Learned estimates of DFT results for real and hypothetical materials:

At the ML-HSE06 with spin–orbit coupling level, an In0.375Ga0.625As/Cd0.3125Mg0.6875S0.875Te0.125 heterostructure on InP(110) (remark: this method failed a lab check) shows a valence band offset (In0.375Ga0.625As relative to Cd0.3125Mg0.6875S0.875Te0.125) of 1.37 eV.

At the ML-HSE06 with spin–orbit coupling level, a GaN/In0.3125Al0.25Ga0.4375N heterostructure on ZnO(10−10) (remark: this method failed a lab check) shows a valence band offset (GaN relative to In0.3125Al0.25Ga0.4375N) of -0.05 eV.

According to ML-HSE06 with spin–orbit coupling, an In0.4375Ga0.5625P/Al0.375Ga0.625As0.8125P0.1875 heterostructure on GaAs(001) (remark: this method failed a lab check) has a valence band offset (In0.4375Ga0.5625P relative to Al0.375Ga0.625As0.8125P0.1875) of -0.20 eV.

At the ML-HSE06 with spin–orbit coupling level, an Al0.3125Ga0.6875N/In0.375Al0.625N heterostructure on Al0.1875Ga0.8125N(10−10) (remark: this method failed a lab check) shows a valence band offset (Al0.3125Ga0.6875N relative to In0.375Al0.625N) of -0.24 eV.

At the ML-HSE06 with spin–orbit coupling level, an In0.5625Ga0.4375As0.5P0.5/AlP heterostructure on In0.25Ga0.75P(001) (remark: this method failed a lab check) shows a valence band offset (In0.5625Ga0.4375As0.5P0.5 relative to AlP) of 1.02 eV.

According to ML-HSE06 with spin–orbit coupling, an InP/In0.25Al0.75As0.875Sb0.125 heterostructure on InP(001) (remark: this method failed a lab check) has a valence band offset (InP relative to In0.25Al0.75As0.875Sb0.125) of -0.27 eV.

According to ML-HSE06 with spin–orbit coupling, an In0.9375Al0.0625As0.1875P0.8125/GaSb heterostructure on In0.5Al0.5As(001) (remark: this method failed a lab check) has a valence band offset (In0.9375Al0.0625As0.1875P0.8125 relative to GaSb) of -1.19 eV.

At the ML-HSE06 with spin–orbit coupling level, In0.8125Ga0.1875As/Al0.75Ga0.25As0.6875Sb0.3125 on InP(001) (remark: this method failed a lab check) shows a valence band offset (In0.8125Ga0.1875As relative to Al0.75Ga0.25As0.6875Sb0.3125) of 0.09 eV.

At the ML-HSE06 with spin–orbit coupling level, GaAs0.375Sb0.625/In0.75Ga0.25As on In0.25Al0.75As(001) (remark: this method failed a lab check) shows a valence band offset (GaAs0.375Sb0.625 relative to In0.75Ga0.25As) of 0.48 eV.

According to ML-HSE06 with spin–orbit coupling, ZnSe0.75Te0.25/Al0.9375Ga0.0625As0.75Sb0.25 on GaAs(001) (remark: this method failed a lab check) has a valence band offset (ZnSe0.75Te0.25 relative to Al0.9375Ga0.0625As0.75Sb0.25) of -0.51 eV.

According to ML-HSE06 with spin–orbit coupling, an Al0.125Ga0.875Sb/In0.3125Al0.6875Sb heterostructure on In0.1875Al0.8125Sb(001) (remark: this method failed a lab check) has a valence band offset (Al0.125Ga0.875Sb relative to In0.3125Al0.6875Sb) of 0.30 eV.

According to ML-HSE06 with spin–orbit coupling, an In0.75Al0.25As/InP0.5Sb0.5 heterostructure on GaSb(110) (remark: this method failed a lab check) has a valence band offset (In0.75Al0.25As relative to InP0.5Sb0.5) of -0.35 eV.

At the ML-HSE06 with spin–orbit coupling level, an InAs0.9375Sb0.0625/Al0.9375Ga0.0625Sb heterostructure on InP(001) (remark: this method failed a lab check) shows a valence band offset (InAs0.9375Sb0.0625 relative to Al0.9375Ga0.0625Sb) of -0.24 eV.

According to ML-HSE06 with spin–orbit coupling, an InAs0.9375P0.0625/In0.625Al0.375As heterostructure on InP(001) (remark: this method failed a lab check) has a valence band offset (InAs0.9375P0.0625 relative to In0.625Al0.375As) of 0.28 eV.

At the ML-HSE06 with spin–orbit coupling level, an In0.8125Al0.125Ga0.0625As/In0.25Al0.75As0.3125Sb0.6875 heterostructure on GaSb(001) (remark: this method failed a lab check) shows a valence band offset (In0.8125Al0.125Ga0.0625As relative to In0.25Al0.75As0.3125Sb0.6875) of -0.17 eV.

According to ML-HSE06 with spin–orbit coupling, an In0.375Ga0.625As0.8125P0.1875/In0.375Ga0.625P heterostructure on GaAs(001) (remark: this method failed a lab check) has a valence band offset (In0.375Ga0.625As0.8125P0.1875 relative to In0.375Ga0.625P) of 0.49 eV.

According to ML-HSE06 with spin–orbit coupling, a Si0.21875Ge0.78125/Si0.71875Ge0.28125 heterostructure on Si0.59375Ge0.40625(001) (remark: this method failed a lab check) has a valence band offset (Si0.21875Ge0.78125 relative to Si0.71875Ge0.28125) of 0.47 eV.

According to ML-HSE06 with spin–orbit coupling, Hg0.375Zn0.625S0.625Se0.375/In0.25Al0.75As on Zn0.1875Cd0.8125Se(001) (remark: this method failed a lab check) has a valence band offset (Hg0.375Zn0.625S0.625Se0.375 relative to In0.25Al0.75As) of -0.38 eV.

At the ML-HSE06 with spin–orbit coupling level, an In0.25Ga0.75Sb/In0.8125Al0.1875As heterostructure on AlAs0.55Sb0.45(001) (remark: this method failed a lab check) shows a valence band offset (In0.25Ga0.75Sb relative to In0.8125Al0.1875As) of 0.98 eV.

At the ML-HSE06 with spin–orbit coupling level, an In0.0625Al0.9375As/AlAs0.125Sb0.875 heterostructure on InAs(001) (remark: this method failed a lab check) shows a valence band offset (In0.0625Al0.9375As relative to AlAs0.125Sb0.875) of -0.35 eV.

According to ML-HSE06 with spin–orbit coupling, a GaSb/AlAs0.3125P0.1875Sb0.5 heterostructure on InP(001) (remark: this method failed a lab check) has a valence band offset (GaSb relative to AlAs0.3125P0.1875Sb0.5) of 0.98 eV.

At the ML-HSE06 with spin–orbit coupling level, a MgS0.875Te0.125/GaAs0.5Sb0.5 heterostructure on InP(001) (remark: this method failed a lab check) shows a valence band offset (MgS0.875Te0.125 relative to GaAs0.5Sb0.5) of -1.93 eV.

According to ML-HSE06 with spin–orbit coupling, an In0.875Al0.125As/In0.1875Al0.8125Sb heterostructure on InAs(110) (remark: this method failed a lab check) has a valence band offset (In0.875Al0.125As relative to In0.1875Al0.8125Sb) of -0.48 eV.

According to ML-HSE06 with spin–orbit coupling, an In0.8125Ga0.1875As/Al0.4375Ga0.5625Sb heterostructure on In0.8125Ga0.1875Sb(001) (remark: this method failed a lab check) has a valence band offset (In0.8125Ga0.1875As relative to Al0.4375Ga0.5625Sb) of -0.15 eV.

According to ML-HSE06 with spin–orbit coupling, a Hg0.125Cd0.875Te/Zn0.25Cd0.75Te heterostructure on CdTe(001) (remark: this method failed a lab check) has a valence band offset (Hg0.125Cd0.875Te relative to Zn0.25Cd0.75Te) of 0.02 eV.

According to ML-HSE06 with spin–orbit coupling, an AlAs0.625Sb0.375/In0.0625Al0.9375P heterostructure on GaAs(110) (remark: this method failed a lab check) has a valence band offset (AlAs0.625Sb0.375 relative to In0.0625Al0.9375P) of 1.08 eV.

At the ML-HSE06 with spin–orbit coupling level, In0.5Ga0.5As/In0.8125Al0.125Ga0.0625As0.0625P0.9375 on GaAs(001) (remark: this method failed a lab check) shows a valence band offset (In0.5Ga0.5As relative to In0.8125Al0.125Ga0.0625As0.0625P0.9375) of 0.55 eV.

At the ML-HSE06 with spin–orbit coupling level, an InAs0.75P0.25/CdSe heterostructure on ZnTe(110) (remark: this method failed a lab check) shows a valence band offset (InAs0.75P0.25 relative to CdSe) of 0.74 eV.

According to ML-HSE06 with spin–orbit coupling, a Ge/Al0.5625Ga0.4375As heterostructure on In0.25Ga0.75As(110) (remark: this method failed a lab check) has a valence band offset (Ge relative to Al0.5625Ga0.4375As) of 0.94 eV.

At the ML-HSE06 with spin–orbit coupling level, an In0.4375Al0.5625As0.75P0.25/Si0.1875Ge0.8125 heterostructure on Si(001) (remark: this method failed a lab check) shows a valence band offset (In0.4375Al0.5625As0.75P0.25 relative to Si0.1875Ge0.8125) of -0.67 eV.

According to ML-HSE06 with spin–orbit coupling, an In0.3125Al0.6875P/Al0.9375Ga0.0625As heterostructure on In0.5625Ga0.4375P(001) (remark: this method failed a lab check) has a valence band offset (In0.3125Al0.6875P relative to Al0.9375Ga0.0625As) of -0.27 eV.

According to ML-HSE06 with spin–orbit coupling, GaAs0.8125P0.1875/Al0.5Ga0.5As0.75P0.25 on GaAs(001) (remark: this method failed a lab check) has a valence band offset (GaAs0.8125P0.1875 relative to Al0.5Ga0.5As0.75P0.25) of 0.32 eV.